Estimates for ideal, clean interfaces

estimated r2SCAN+rVV10 run on BaAg5 (11-21)/Cs2SnCl6 (100) (remark: this method failed a lab check: work of separation) finished: work per unit area to separate the interface into two free surfaces = 0.61 J m-2